# ML estimates (not calculations)

ML-r²SCAN gives HfZr7Pd6C4 [Cmmm] a stiffness matrix element C33 of 292 GPa.
ML-r²SCAN predicts that Er2Sb [I41/acd] has a stiffness matrix element C33 of 129 GPa.
ML-r²SCAN gives Ta4Rh5Ga [#47] a stiffness matrix element C33 of 383 GPa.
ML-r²SCAN predicts that LiIr2F11 [#140] has a stiffness matrix element C33 of 45 GPa.
ML-r²SCAN gives Sc2Mg2CuAu2Pd [#115] a stiffness matrix element C33 of 130 GPa.
ML-r²SCAN gives Cu6InSn [#25] a stiffness matrix element C33 of 195 GPa.
ML-r²SCAN predicts that Hf4IrCoP2 [#6] has a stiffness matrix element C33 of 284 GPa.
ML-r²SCAN predicts that MnNi3Al4 [#123] has a stiffness matrix element C33 of 185 GPa.